None of the values below was calculated or measured; each is a machine-learned estimate of what the named method would yield. Some random noise has been added.

With exchange and correlation described by ML-predicted r2SCAN, the relaxed interfacial work of separation for a film of Pt(001) on SiO2(101) (α-cristobalite structure) with 5.7e14 F atoms per square centimetre at the interface (remark: not checked against measurements) is about 0.3 J/m².
Checked the ML-predicted r2SCAN+rVV10 work of separation for B-ended aluminium diboride-type NbB2(0001) coated with Ru(0001), with an amount of Mn equivalent to 2/3 ML at the boundary (remark: this method has passed no lab check, and failed one on pairs that react) and got about 5.3 J/m2.
ML-predicted r2SCAN+rVV10 puts the relaxed separation energy per unit area for Mg(0001) on rock salt-type LiF(110) with 1.11 ML of Cl between them (remark: this method failed a lab check: a work of adhesion's change between two substrates) at about 0.7 J/m2.
ML-predicted r2SCAN | MgAl2O4(001) (spinel structure) coated with Pt(111), with Ti at a dose of 8.4e14 cm^-2 at the boundary (remark: not checked against measurements) | relaxed interfacial work of separation | 0.7 J/m2
For an interface holding 1.4e15 atoms/cm² of F between Sb(0001) and CuAl2-type W2B(101) (remark: not checked against measurements), ML-predicted r2SCAN gives the relaxed work of adhesion as 0.1 J/m².
According to ML-predicted r2SCAN+rVV10, the relaxed separation work (lower of the values for leaving the impurity on the film or on the substrate) for the Sn(100)/Pd2Si(10-11) (Fe2P structure) interface with an amount of C equivalent to 1/4 ML (remark: this method has passed no lab check, and failed one on pairs that react) equals 2.00 J/m2.
For the Al(111)/TaB(111) (CrB structure) stack with Si impurities at 6.1e14 cm⁻² between the layers (remark: not checked against measurements), the relaxed work of separation (cost per unit area of detaching the film, with the impurity on the more favourable face) at the ML-predicted r2SCAN level of theory is 1.41 J/m2.
Here the impurity-modified work of separation for the Ta(110)/rhombohedral trifluoride-type AlF3(10-10) interface after the addition of 10.0 atoms/nm² of Ti (remark: this method failed a lab check: a work of adhesion's change between two substrates) is given by ML-predicted r2SCAN+rVV10 as about 1.8 J/m2.
Question: For K(110) on WSi2(001) (molybdenum disilicide structure) with 4.1e14 Si atoms per square centimetre where the two meet (remark: this method has passed no lab check, and failed one on pairs that react), what is the relaxed separation energy per unit area in ML-predicted r2SCAN+rVV10? Answer: about 1.28 J/m2.
ML-predicted r2SCAN relaxed work of adhesion for the Tl(0001)/O-ended delafossite-type PtCoO2(0001) stack with Mg impurities at 1.2e15 cm⁻² between the layers (remark: not checked against measurements): 1.35 J/m2.
For N-ended Ta2N(-12-11) (ε-Fe2N structure) covered first with 12.7 atoms/nm² of O and then with Ag(111) (remark: not checked against measurements), ML-predicted r2SCAN gives the work of separation as 0.7 J/m2.
Note that the ML-predicted r2SCAN film-substrate work of separation (including relaxation, with the impurity remaining on the surface where it is more stable) for the Sn(100)/rock salt-type HfN(001) boundary decorated with Cr impurities at 7.1e14 cm⁻² (remark: not checked against measurements) is 3.0 J/m2.
For Mo(110) on matlockite-type LaOCl(001) with Ti at 7.1 atoms per nm² trapped beneath the film (remark: not checked against measurements), ML-predicted r2SCAN gives the relaxed work of adhesion as 0.6 J/m2.
We consider Al(111) in contact with N-ended Ti3AlN(001) (antiperovskite structure) across an interface containing 12.5 atoms of F per square nanometre (remark: this method has passed no lab check, and failed one on pairs that react), for which the ML-predicted r2SCAN+rVV10 relaxed separation work is 0.92 J/m2.
